Surrogate-model predictions for real and hypothetical materials:

Al(111) on K-ended KMgF3(001) (cubic perovskite structure) by ML-r2SCAN+rVV10 (remark: this method failed a lab check) → work of interfacial separation per unit area 0.3 J m⁻²
amorphous Ga41In32Sn27 oxide by ML-r²SCAN (remark: a learned potential made the glass) → static k value 14
Mg2Cu2SiSe2Br2 (001) in I-4m2 by ML-r²SCAN → IP 5.0 eV
CuPd(110)/SnO(001) (litharge structure) stack by ML-r2SCAN+rVV10 with HSE06 band edges → n-type Schottky barrier -0.2 eV
Cd2Th10SbAs8 in Fddd by ML-r2SCAN+rVV10 → predicted band gap 0.0 eV
HfZrTi2Zn4N8 in Pc by ML-r²SCAN → ε(0) 17
ordered Mg0.2Hg0.8Se in I-4m2, neutral Mg-site vacancy, Mg-rich by ML-r2SCAN+rVV10 → defect formation enthalpy ΔH_f 4.3 eV
RhPt2PdZn4 (001) in P4mm by ML-r²SCAN → work function φ 4.3 eV
HgBaGe2P4 in I-4 by ML-r2SCANh → ε(0) 19
In4SrO8 in R-3m, neutral In-site vacancy, In-rich by ML-r2SCAN+U → defect formation enthalpy ΔH_f 6.9 eV
Zr5LuY2S11 in Cm by ML-r²SCAN → E_form -2.0 eV per atom
Ba3MgS4 in P-43m, interstitial H atom by ML-r2SCAN+rVV10 with HSE06 band edges (remark: further charges may be stable) → (+1/0) thermodynamic transition level above the valence band edge 2.2 eV
amorphous Te0.75La0.25O1.875 by ML-r2SCAN+rVV10 (remark: a learned potential made the glass) → density ρ 5.6 g/cc
Ni(111) on AlN(10−10) (wurtzite structure) by ML-r2SCAN+rVV10 with HSE06 band edges → n-type Schottky barrier 3.2 eV
amorphous Y51La49 oxide by ML-r²SCAN (remark: a learned potential made the glass) → ΔE_form -3.4 eV per atom
Fm-3m ErAs(100)/P6/mmm HfB2(0001) junction by ML-r2SCAN+rVV10 (remark: this method failed a lab check) → interface separation energy 2.7 J m⁻²